Predictions of a model fitted to DFT for real and hypothetical materials.

Nb₃TaZr in P-6 by ML-r2SCAN => heat of formation 0.07 eV atom⁻¹
BaPt₆Y₂ in Immm by ML-r2SCAN => heat of formation -0.99 eV atom⁻¹